Estimates, from a fitted model

For each compound: ML-estimated bulk modulus [GPa]; ML-estimated highest phonon frequency ω_max [cm⁻¹]
La2Fe2GeS6: 71 368
Zr0.95Hf0.05: 93 169
Cd3P: 54 221
Cd2Si [#225]: 63 202
ZrPS: 122 399
VCoH2O5: 62 2351
BaFe4Sb11.5Ge0.5: 89 246
Sc0.9Ti0.1H2.9: 82 1614